Machine-learning estimates.

P in Cu at 750 K; ML-r2SCAN; free energy of segregation to grain boundaries -0.84 eV
Mn in Al at 650 K; ML-r2SCAN; free energy of segregation to grain boundaries -0.09 eV
Ag with O in solid solution (600 K); ML-r2SCAN; free energy of segregation to grain boundaries -0.36 eV
Rh with H in solid solution (500 K); ML-r2SCAN; free energy of segregation to grain boundaries -0.39 eV
Pd with Sn in solid solution (450 K); ML-r2SCAN; free energy of segregation to grain boundaries -0.27 eV
Ag with Hf in solid solution (750 K); ML-r2SCAN; free energy of segregation to grain boundaries -0.08 eV
Zr in Mo at 400 K; ML-r2SCAN; free energy of segregation to grain boundaries -0.67 eV
Cu with Sb in solid solution (400 K); ML-r2SCAN; free energy of segregation to grain boundaries -0.75 eV
Pt with W in solid solution (400 K); ML-r2SCAN; free energy of segregation to grain boundaries -0.06 eV
Cu with Sc in solid solution (800 K); ML-r2SCAN; free energy of segregation to grain boundaries -0.79 eV
Cu with Mg in solid solution (600 K); ML-r2SCAN; free energy of segregation to grain boundaries -0.46 eV
Pt with Br in solid solution (450 K); ML-r2SCAN; free energy of segregation to grain boundaries -1.05 eV
Cu with Tc in solid solution (400 K); ML-r2SCAN; free energy of segregation to grain boundaries -0.31 eV
Au with Be in solid solution (750 K); ML-r2SCAN; free energy of segregation to grain boundaries -0.52 eV
Au with Ir in solid solution (550 K); ML-r2SCAN; free energy of segregation to grain boundaries -0.06 eV
Ni with K in solid solution (650 K); ML-r2SCAN; free energy of segregation to grain boundaries -2.00 eV
Pt with Au in solid solution (450 K); ML-r2SCAN; free energy of segregation to grain boundaries -0.18 eV
Au with Li in solid solution (900 K); ML-r2SCAN; free energy of segregation to grain boundaries -0.07 eV
Ni with Os in solid solution (850 K); ML-r2SCAN; free energy of segregation to grain boundaries -0.15 eV
W with O in solid solution (550 K); ML-r2SCAN; free energy of segregation to grain boundaries -3.16 eV
V in Pt at 600 K; ML-r2SCAN; free energy of segregation to grain boundaries 0.00 eV
Ru with Br in solid solution (550 K); ML-r2SCAN; free energy of segregation to grain boundaries -1.59 eV
I in Cu at 550 K; ML-r2SCAN; free energy of segregation to grain boundaries -1.29 eV
Cu with Br in solid solution (900 K); ML-r2SCAN; free energy of segregation to grain boundaries -1.09 eV
Ni with Tc in solid solution (800 K); ML-r2SCAN; free energy of segregation to grain boundaries -0.22 eV
Cu with I in solid solution (750 K); ML-r2SCAN; free energy of segregation to grain boundaries -1.27 eV
Ba in W at 550 K; ML-r2SCAN; free energy of segregation to grain boundaries -3.08 eV
W with Cl in solid solution (500 K); ML-r2SCAN; free energy of segregation to grain boundaries -2.81 eV
Pt with Bi in solid solution (700 K); ML-r2SCAN; free energy of segregation to grain boundaries -0.69 eV
Ti with Pd in solid solution (800 K); ML-r2SCAN; free energy of segregation to grain boundaries -0.32 eV
Al with B in solid solution (450 K); ML-r2SCAN; free energy of segregation to grain boundaries -0.86 eV
I in Mo at 450 K; ML-r2SCAN; free energy of segregation to grain boundaries -1.77 eV